Machine-learning estimates, not calculations

| Compound | Symmetry | Case | Method | Result |
|---|---|---|---|---|
| monoclinic ZrO2 | - | diffusing Ta interstitials, q = 0 | estimated HSE06 | rate-limiting migration barrier 2.52 eV |
| ZnO | P63mc | barium migration by the vacancy mechanism, wurtzite, on Zn's site, paired with a vacancy of Zn, charge -2 | ML-r2SCAN | migration enthalpy 1.6 eV |
| garnet Y3Al5O12 | - | interstitial Ga [+3] | estimated HSE06 | hopping barrier for long-range diffusion 0.85 eV |
| GaSb | - | interstitial P atoms with charge 0, zinc-blende | surrogate r2SCAN | migration barrier 0.53 eV |
| Al2O3 | R-3c | selenium hopping via vacancies, corundum, on O's site, paired with a vacancy of O, charge +2 | ML-HSE06 | rate-limiting migration barrier 2.72 eV |
| SnO2 | P42/mnm | Nb(i) [+5], rutile | surrogate r2SCAN | migration enthalpy 1.13 eV |
| zircon, ZrSiO4 | - | Ge_i carrying total charge 0 | estimated HSE06 | long-range migration barrier 0.42 eV |
| CdTe | F-43m | W migration by the interstitial mechanism, zinc-blende, charge +4 | ML-r2SCAN | activation energy for migration 1.24 eV |
| LiTaO3 | - | Au_i, q = -1, rhombohedral | ML-HSE06 | migration enthalpy 1.05 eV |
| zinc-blende BAs | - | Ti(B) diffusing via V(B) [-2] | estimated HSE06 | diffusion barrier 3.79 eV |
| zinc-blende ZnSe | - | F_Se-V_Se pair in charge state +1 | ML-r2SCAN | hopping barrier for long-range diffusion 2.08 eV |
| SiC | - | Zn on the Si site paired with a Si vacancy with charge -4, 4H | ML-r2SCAN | long-range migration barrier 3.58 eV |
| GeO2 | - | interstitially diffusing C in charge state +4, α-quartz | ML-r2SCAN | kinetic barrier to long-range diffusion 1.42 eV |
| In2O3 | Ia-3 | Sn in interstitial configuration [+2], bixbyite | ML-r2SCAN | kinetic barrier to long-range diffusion 1.38 eV |
| litharge-type SnO | - | diffusing Ta interstitials [+4] | estimated r2SCAN | long-range migration barrier 1.38 eV |
| tetragonal SrTiO3 | - | As on interstitial sites [+5] | ML-predicted HSE06 | migration enthalpy 2.44 eV |
| Si | - | Zr_i carrying total charge 0, diamond-cubic | ML-predicted r2SCAN | migration barrier 2.22 eV |
| zinc-blende ZnTe | - | Fe substituting Zn and migrating via a Zn vacancy carrying total charge -3 | estimated r2SCAN | migration barrier 1.22 eV |
| Sc2O3 | Ia-3 | O-site C with an adjacent O vacancy in the 0 charge state, bixbyite | surrogate r2SCAN | hopping barrier for long-range diffusion 1.9 eV |
| GaN | P63mc | arsenic hopping via vacancies, wurtzite, on Ga's site, paired with a vacancy of Ga, charge -1 | ML-r2SCAN | migration barrier 2.9 eV |
| cubic ZnS (zinc sulphide) | F-43m, cubic | interstitial vanadium diffusion, zinc-blende, q=0 | ML-predicted DFT (r2SCAN) | migration barrier 1.06 eV |
| HfO2 | P21/c | Ba atom at an interstitial site carrying total charge +2, monoclinic | ML-estimated r2SCAN | long-range migration barrier 2.2 eV |